formula & space group & case & method & remark & result \\
\hline
NbHfYO6 & #13 & - & ML-r²SCAN & - & bulk modulus 170 GPa \\
In0.8125Ga0.1875As0.3125P0.6875/MgSeTe (Te content 25%) heterostructure (substrate: InP(001)) & - & - & ML-HSE06 + spin-orbit coupling & this method failed a lab check & CBO (MgSe0.75Te0.25 − In0.8125Ga0.1875As0.3125P0.6875) 0.92 eV \\
GaAs/In0.1875Ga0.8125As0.4375P0.5625 heterostructure (substrate: GaAs(110)) & - & - & ML-HSE06 + spin-orbit coupling & this method failed a lab check & VBO (GaAs − In0.1875Ga0.8125As0.4375P0.5625) 0.22 eV \\
AlGeAs & #3 & (001) slab & ML-r²SCAN & - & E_vac − E_VBM 5.12 eV \\
SnCsSe3 & #2 & Sb atom occupying a Se lattice site & ML-r²SCAN+rVV10 with HSE06 band edges & further charges may be stable & trap level Et − Ev (0/1-) 1.46 eV \\
CdZnO (Cd content 12.5%)/In0.125Al0.5Ga0.375N heterostructure (substrate: Mg0.1875Zn0.8125O(10−10)) & - & - & ML-HSE06 + spin-orbit coupling & this method failed a lab check & VBO (Cd0.125Zn0.875O − In0.125Al0.5Ga0.375N) 0.27 eV \\
Co on Ge(001) & - & - & ML-r²SCAN & - & interfacial energy per unit area (γ_int) 1.72 J/m^2 \\
InNi9Zr2 & #123 & - & ML-r²SCAN & - & ωp 2.47 eV \\
strontium pyroarsenate (Sr2As2O7) & #227 & - & ML-r²SCAN & - & bulk modulus 166 GPa \\
NbWNi2Se6 & #225 & - & ML-r²SCAN+rVV10 & - & estimated band gap 0.00 eV \\
GaCrZr2 & #225 & (331) slab & ML-r²SCAN & - & work function φ 3.80 eV \\
In(101)/Al2SiO5(101) (andalusite type) stack & - & - & ML-r²SCAN+rVV10 & this method failed a lab check & interface separation energy 0.45 J/m^2 \\
W2BiLaO9 & #7 & at 300 K & ML-r²SCAN & - & isotopically pure lattice thermal conductivity 1.25 W/(m K) \\
Mo3HfTl2O12 & #155 & - & ML-r²SCAN & - & modulus of elasticity in shear 20.1 GPa \\
Mg2IrTi3 & #15 & - & ML-r²SCAN & - & ωp 1.97 eV \\
Cu28InZn35Li2 & #164 & - & ML-r²SCAN & - & enthalpy of formation -0.08 eV per atom \\